# Machine-learning estimates for known or invented materials (not calculations)

ML-r2SCAN, quasi-harmonic to first order predicts that FeCuAl in P4/nmm, No. 129 has an average linear CTE at 300 K (r2SCAN) of 13.6 ppm/°C.

ML-r2SCAN+rVV10, quasi-harmonic to first order gives CaMg$_3$O$_9$ in P$\bar{6}$, No. 174 an average linear CTE at 300 K (r2SCAN) of 13.4 ppm/°C.